InGaSb (6.25% In)/AlGaSb (18.75% Al) heterojunction on a (001) In0.875Al0.125As substrate; ML-HSE06 with spin–orbit coupling (remark: this method failed a lab check); valence band lineup (first layer measured from the second layer) 0.1 eV
GaSb/In0.75Ga0.25P on Zn0.375Cd0.625Se(001); ML-HSE06 with spin–orbit coupling (remark: this method failed a lab check); valence band lineup (first layer measured from the second layer) 1.1 eV
In0.25Ga0.75As0.3125Sb0.6875/In0.8125Ga0.1875As0.5Sb0.5 on AlSb(001); ML-HSE06 with spin–orbit coupling (remark: this method failed a lab check); valence band lineup (first layer measured from the second layer) 0.1 eV
GaAsSb (68.75% Sb)/InP heterojunction on a (001) In0.125Al0.875As substrate; ML-HSE06 with spin–orbit coupling (remark: this method failed a lab check); valence band lineup (first layer measured from the second layer) 1.1 eV
Al0.9375Ga0.0625As0.3125Sb0.6875/Al0.125Ga0.875As0.125Sb0.875 heterojunction on a (001) GaSb substrate; ML-HSE06 with spin–orbit coupling (remark: this method failed a lab check); valence band lineup (first layer measured from the second layer) -0.4 eV
InGaAs (56.25% In)/CdMgS (62.5% Cd) heterojunction on a (001) InP substrate; ML-HSE06 with spin–orbit coupling (remark: this method failed a lab check); valence band lineup (first layer measured from the second layer) 1.7 eV
AlAs0.4375P0.0625Sb0.5/In0.875Al0.125P on InP(001); ML-HSE06 with spin–orbit coupling (remark: this method failed a lab check); valence band lineup (first layer measured from the second layer) 0.5 eV
In0.5Al0.1875Ga0.3125As/GaAs heterojunction on a (110) GaAs substrate; ML-HSE06 with spin–orbit coupling (remark: this method failed a lab check); valence band lineup (first layer measured from the second layer) 0.1 eV
Si/Si0.75Ge0.125Sn0.125 heterojunction on a (110) Ge substrate; ML-HSE06 with spin–orbit coupling (remark: this method failed a lab check); valence band lineup (first layer measured from the second layer) -0.2 eV
MgS/Hg0.3125Zn0.6875S0.6875Se0.3125 on GaAs(001); ML-HSE06 with spin–orbit coupling (remark: this method failed a lab check); valence band lineup (first layer measured from the second layer) -1.5 eV
In0.125Ga0.875As0.125Sb0.875/GaSb heterojunction on a (001) InAs substrate; ML-HSE06 with spin–orbit coupling (remark: this method failed a lab check); valence band lineup (first layer measured from the second layer) 0.0 eV
GaAsSb (75% Sb)/InAlAs (56.25% In) heterojunction on a (001) InAs substrate; ML-HSE06 with spin–orbit coupling (remark: this method failed a lab check); valence band lineup (first layer measured from the second layer) 0.6 eV